Surrogate-model predictions

BN (#194), Ba(i) diffusion, hexagonal, q=+2 by surrogate r2SCAN meta-GGA => migration barrier 0.55 eV
monoclinic Ga2O3, nearest-neighbor Mg(Ga)–Na(Ga) pair by ML-predicted HSE06 hybrid DFT => E_bind (Fermi level in the middle of the gap, energy cost of separating the pair) -0.87 eV
rutile SnO2 (#136), nearest-neighbor Te(O)–H(i) pair by ML-predicted HSE06 hybrid DFT (remark: shallow levels aren't counted) => Ec − ε(5+/3+) 2.48 eV
monoclinic HfO2 (#14), nearest-neighbor Na(Hf)–S(O) pair by estimated HSE06 hybrid DFT (remark: shallow levels aren't counted) => ε(5+/3+) − Ev 1.15 eV
diamond cubic Si (Fd-3m), Pd on Si's site next to Sn on Si's site by estimated HSE06 hybrid DFT => E_bind (neutral defects, energy cost of separating the pair) 0.24 eV
gallium antimonide (GaSb), nearest-neighbor Zn(Ga)–Ni(i) pair by surrogate HSE06 hybrid DFT => E_bind (Zn(Ga)′ + Ni(i)^× + h⁺ ⇌ (Zn(Ga)–Ni(i))^×, energy cost of separating the pair) 0.25 eV
zircon (ZrSiO4), nearest-neighbor Zn(Zr)–v(Zr) pair by estimated HSE06 hybrid DFT (remark: shallow levels aren't counted) => Ec − ε(0/−) 5.25 eV
hafnium zirconium oxide (HfZrO4) (#7), nearest-neighbor Y(Hf)–Li(i) pair, an ordered alloy by ML-estimated HSE06 hybrid DFT => E_bind (Y(Hf)′ + Li(i)′ ⇌ (Y(Hf)–Li(i))′′, energy cost of separating the pair) 0.08 eV
gallium nitride (GaN), nearest-neighbor Si(N)–v(Ga) pair by ML-predicted HSE06 hybrid DFT (remark: shallow levels aren't counted) => ε(0/2−) − Ev 2.44 eV
monoclinic ZrO2 (P21/c), Be on Zr's site next to In on Zr's site by surrogate HSE06 hybrid DFT => E_bind (Be(Zr)^• + In(Zr)^× ⇌ (Be(Zr)–In(Zr))^•, energy cost of separating the pair) 1.15 eV
La2O3 (P-3m1), Si migration by the interstitial mechanism, hexagonal, charge +2 by ML-estimated r2SCAN meta-GGA => migration barrier 1.66 eV
antiferrodistortive TiSrO3, nearest-neighbor v(Sr)–Cu(i) pair by estimated HSE06 hybrid DFT => E_bind (v(Sr)′′ + Cu(i)^• ⇌ (v(Sr)–Cu(i))′, energy cost of separating the pair) 0.88 eV
C (#227), nearest-neighbor Be(C)–Se(C) pair by ML-estimated HSE06 hybrid DFT (remark: shallow levels aren't counted) => ε(+/0) − Ev 0.86 eV
zinc sulfide (ZnS) (#216), v(S)-mediated N(S) diffusion, zinc-blende, q=+3 by ML-estimated r2SCAN meta-GGA => migration barrier 1.69 eV
gallium arsenide (GaAs), nearest-neighbor Cl(As)–Cu(Ga) pair by surrogate HSE06 hybrid DFT => E_bind (Fermi level at the valence band maximum, energy cost of separating the pair) 1.14 eV
theta-Al2O3, nearest-neighbor Sb(Al)–Sb(Al) pair by ML-predicted HSE06 hybrid DFT (remark: shallow levels aren't counted) => ε(2+/0) − Ev 3.75 eV
CuAu-type GaInAs2, nearest-neighbor Mg(In)–F(i) pair, an ordered alloy by surrogate HSE06 hybrid DFT => E_bind (Fermi level at the conduction band minimum, energy cost of separating the pair) -0.06 eV
quartz (SiO2) (#154), nearest-neighbor Al(Si)–H(i) pair by estimated HSE06 hybrid DFT => E_bind (Fermi level at the valence band maximum, energy cost of separating the pair) 0.33 eV
β-Si3N4, nearest-neighbor Li(Si)–v(N) pair by ML-HSE06 hybrid DFT (remark: shallow levels aren't counted) => ε(2−/4−) − Ev 5.23 eV
4H-SiC, nearest-neighbor As(C)–N(i) pair by ML-predicted HSE06 hybrid DFT (remark: shallow levels aren't counted) => ε(2+/+) − Ev 0.8 eV
2H-MoS2, nearest-neighbor Ti(Mo)–Zr(Mo) pair by estimated HSE06 hybrid DFT => E_bind (neutral defects, energy cost of separating the pair) 0.3 eV
magnesium oxide (MgO), nearest-neighbor Sc(Mg)–Be(i) pair by ML-HSE06 hybrid DFT (remark: shallow levels aren't counted) => acceptor ionization energy (0/−) 6.51 eV
rhombohedral LaAlO3 (R-3c), Si on Al's site next to interstitial C by ML-estimated HSE06 hybrid DFT => E_bind (Fermi level in the middle of the gap, energy cost of separating the pair) 0.06 eV
AlN (P63mc), As migration by the interstitial mechanism, wurtzite, charge +1 by ML-estimated HSE06 hybrid DFT => migration barrier 1.25 eV
zinc oxide (ZnO), nearest-neighbor Ag(Zn)–Cu(Zn) pair by estimated HSE06 hybrid DFT (remark: shallow levels aren't counted) => acceptor ionization energy (0/−) 1.21 eV
cadmium telluride (CdTe), Si(i) diffusion, q=+2 by ML-estimated r2SCAN meta-GGA => migration barrier 0.81 eV
rutile TiO2, nearest-neighbor Si(Ti)–v(Ti) pair by ML-estimated HSE06 hybrid DFT => E_bind (Si(Ti)^× + v(Ti)′′′′ ⇌ (Si(Ti)–v(Ti))′′′′, energy cost of separating the pair) 0.35 eV
InP (F-43m), C migration by the vacancy mechanism, zinc-blende, on P's site, paired with a vacancy of P, charge 0 by ML-r2SCAN meta-GGA => migration barrier 2.3 eV
wurtzite BeO (#186), nearest-neighbor Cl(O)–P(O) pair by ML-predicted HSE06 hybrid DFT => E_bind (neutral defects, energy cost of separating the pair) 6.31 eV
Ge, nearest-neighbor Nb(Ge)–Zn(Ge) pair by surrogate HSE06 hybrid DFT => E_bind (Nb(Ge)^• + Zn(Ge)′′ ⇌ (Nb(Ge)–Zn(Ge))′, energy cost of separating the pair) 0.91 eV
cubic BAs (#216), nearest-neighbor Li(B)–Li(B) pair by ML-HSE06 hybrid DFT (remark: shallow levels aren't counted) => ε(−/2−) − Ev 0.94 eV
cuprite (Cu2O), nearest-neighbor Sb(Cu)–H(i) pair by surrogate HSE06 hybrid DFT (remark: shallow levels aren't counted) => ε(+/0) − Ev 1.75 eV